Rough figures, taken from calculations and perturbed at random.

If approximate r²SCAN (VASP, relaxed, spin orbit: False) is used for the In-for-Si substitution at plane 2, site 2 (4-fold coordinated by Si) in a-Ti0.50Si0.50-on-Si contact sample 10, the resulting bulk-to-site segregation energy is -0.92 eV.
At the approximate HSE06 + SOC level, the bulk-to-site segregation energy for sample 3 of the contact of amorphous Ni0.50(Si,Ge)0.50 on Si0.5Ge0.5 with Ge replaced by P at plane 3, site 2 (3 Ge and 1 Si neighbours) is -1.1 eV.
At the approximate HSE06 (Ansatz, unrelaxed) level, the bulk-to-site segregation energy for the As-for-Si substitution at plane 4, site 4 (4-fold coordinated by Si) in a-Ti0.50Si0.50-on-Si contact sample 14 is -0.23 eV.
For a system consisting of In for Si in plane 1 (site 1, with 3 Ti and 3 Si as neighbours) at a contact of amorphous Ti0.50Si0.50 on Si, sample 11, the approximate r²SCAN (Ansatz, unrelaxed) bulk-to-site segregation energy is -1.50 eV.
Next is In for Si in plane 2 (site 1, with 1 Ge and 3 Si as neighbours) at a contact of amorphous Ti0.33(Si,Ge)0.67 on Si0.5Ge0.5, sample 4, where approximate r²SCAN (VASP, relaxed) puts the bulk-to-site segregation energy at -1.26 eV.
[approximate HSE06 + SOC] The bulk-to-site segregation energy for As substituting for Ge in an amorphous Ti0.50(Si,Ge)0.50 contact film on Si0.5Ge0.5 (sample 6, site 6, 5 Ti and 2 Si neighbors) is about -0.99 eV.
What does approximate HSE06 + SOC give for the bulk-to-site segregation energy of the antimony dopant on germanium site 5 (surrounded by 2 Ti, 2 Ge and 2 Si) in an amorphous Ti0.50(Si,Ge)0.50 contact layer on Si0.5Ge0.5 (wide sample 9)? -1.03 eV.
Estimated bulk-to-site segregation energy for Ga replacing Si in atomic layer 3 of the interface between amorphous Ti0.50(Si,Ge)0.50 and Si0.5Ge0.5 (site 3, coordinated to 4 Si, wide sample 6) (approximate r²SCAN (Ansatz, unrelaxed)): about -0.22 eV.
Checked the approximate r²SCAN (VASP, relaxed, cells: 2, spin orbit: False) bulk-to-site segregation energy for the Sb dopant occupying Si site 4 in plane 2 of an amorphous Co0.50Si0.50 contact to Si (1 Co and 4 Si nearest neighbors, sample 2) and got -0.76 eV.
We consider the in-film P-on-Si substitution with 7 Ti and 2 Si neighbours at the a-Ti0.50Si0.50-on-Si contact (site 23, wide sample 7), for which the approximate HSE06 + SOC bulk-to-site segregation energy is about -0.67 eV.
Within approximate HSE06 + SOC, the bulk-to-site segregation energy for the S-doped a-Ti0.50Si0.50 contact on Si (sample 18, dopant on Si site 2 in the film, next to 4 Si) comes to about -1.36 eV.
The short answer is that the approximate r²SCAN (VASP, relaxed, spin orbit: False) bulk-to-site segregation energy for interstitial Sb in the amorphous film of an a-Ti0.50Si0.50/Si contact (site 1, 3 Ti and 5 Si neighbors, sample 11) is -0.45 eV.
Note that the approximate HSE06 + SOC (Ansatz) bulk-to-site segregation energy for wide sample 7 of the contact of amorphous Ti0.50(Si,Ge)0.50 on Si0.5Ge0.5 with Ge replaced by Ga at plane 3, site 5 (2 Ge and 2 Si neighbours) is about -0.24 eV.
